Formula & Theory & Remark & Formation energy per atom [eV atom⁻¹] \\
\hline
a-S$_{39}$As$_{36}$Ge$_{19}$Se$_{6}$ & ML-r2SCAN+D3 & a learned potential made the glass & -0.09 \\
amorphous Si85Al15 oxide & ML-r²SCAN & a learned potential made the glass & -2.92 \\
a-Si$_{0.53}$Sr$_{0.47}$O$_{1.19}$N$_{0.23}$ & ML-r²SCAN & a learned potential made the glass & -2.82 \\
a-SiO$_{2}$-Ta$_{2}$O$_{5}$-SrO (molar ratio 75.1:10.5:14.4) & ML-r²SCAN & a learned potential made the glass & -2.99 \\
a-SiO$_{2}$-SrO-Al$_{2}$O$_{3}$ (molar ratio 46.3:40.7:13) & ML-r²SCAN & a learned potential made the glass & -3.16 \\
a-Al$_{2}$O$_{3}$-La$_{2}$O$_{3}$-SrO (molar ratio 39.2:20.8:40) & ML-r²SCAN & a learned potential made the glass & -3.29 \\
amorphous As64Ta36 oxide & ML-r²SCAN & a learned potential made the glass & -2.27 \\
a-Si$_{0.97}$Sc$_{0.03}$O$_{1.54}$N$_{0.29}$ & ML-r²SCAN & a learned potential made the glass & -2.57 \\